{"compound": "hexagonal La₃NiAlS₇", "space_group": "P6₃, No. 173", "system": "at 300 K", "method": "ML-r2SCAN", "upper cut-off frequency enclosing 90% of the integrated spectral thermal conductivity κ(ω) [cm^-1]": 85}